Estimates from a network trained on simulations

Crystal, Space group, System, Functional, Result
Ag9In2Mg, P4/mmm, -, ML-r2SCAN meta-GGA, states at the Fermi level 0.275 per eV per atom
CaMgO2, Pmc21, -, ML-r2SCAN meta-GGA, largest thickness coupling k2 19.55 %
Ba2RuPtSn6, R-3m, -, ML-r2SCAN meta-GGA, interband ε2 (0.5 eV) 47
WMo2N3, P3m1, -, ML-r2SCAN meta-GGA, resistivity times mean free path along best axis 10.4 ×10⁻¹⁶ Ω m²
CaMn2O6Sb2Sr4, P-4m2, "neutral missing manganese atom (v_Mn), Mn-rich", ML-r2SCAN meta-GGA, unrelaxed formation energy 2.81 eV
AlAs0.875P0.125/Si0.65625Ge0.34375 on GaAs(001), -, -, ML-HSE06 + spin-orbit coupling, estimated second layer's gap 0.85 eV
B7ClO13Sn3, R3c, -, ML-r²SCAN+U shifted to the HSE06 gap, refractive index at long wavelengths 1.87
Ag3Cu3Se8Ta2, P63, -, ML-r²SCAN and r²SCAN+rVV10, highest polar longitudinal frequency 290 cm-1